Output of a DFT surrogate for materials that may not exist (not simulated directly).

## bilayer NbTcTe4
ML-r2SCAN+rVV10 results
remark: this method failed a lab check
work of adhesion: 0.348 J/m2

## bilayer Hg(OH)2
ML-r2SCAN+rVV10 results
remark: this method failed a lab check
work of adhesion: 0.545 J/m2

## bilayer of CaBr<sub>2</sub>O<sub>4</sub>
ML-r2SCAN+rVV10 results
remark: this method failed a lab check
work of adhesion: 0.364 J/m2

## 2L-NaTaI6
ML-r2SCAN+rVV10 results
remark: this method failed a lab check
work of adhesion: 0.224 J/m2

## bilayer of NbTe<sub>2</sub>I<sub>2</sub>
ML-r2SCAN+rVV10 results
remark: this method failed a lab check
work of adhesion: 0.238 J/m2

## bilayer of AlOBr
ML-r2SCAN+rVV10 results
remark: this method failed a lab check
work of adhesion: 0.224 J/m2

## bilayer of Ta<sub>3</sub>RuSe<sub>8</sub>
ML-r2SCAN+rVV10 results
remark: this method failed a lab check
work of adhesion: 0.347 J/m2

## bilayer of Fe<sub>3</sub>S<sub>4</sub>
ML-r2SCAN+rVV10 results
remark: this method failed a lab check
work of adhesion: 0.381 J/m2

## bilayer of V<sub>2</sub>O<sub>5</sub>
ML-r2SCAN+rVV10 results
remark: this method failed a lab check
work of adhesion: 0.435 J/m2

## bilayer of TaRuS<sub>4</sub>
ML-r2SCAN+rVV10 results
remark: this method failed a lab check
work of adhesion: 0.364 J/m2

## bilayer of CrMnTe
ML-r2SCAN+rVV10 results
remark: this method failed a lab check
work of adhesion: 0.364 J/m2

## bilayer GeSe2S6
ML-r2SCAN+rVV10 results
remark: this method failed a lab check
work of adhesion: 0.260 J/m2